Formula & Functional & Remark & Work of separation [J m⁻²] \\
\hline
cubic SrPd$_{2}$(100)/rhombohedral RbNdS$_{2}$(10-14) interface & ML-r2SCAN+rVV10 & this method failed a lab check & 1.1 \\